Estimated by a model fitted to DFT

## m-hafnium oxide, substitutional K impurity at the Hf site complexed with a substitutional Be impurity at the Hf site
ML-predicted HSE results
binding energy E_b for neutral defects (positive = bound): 2.51 eV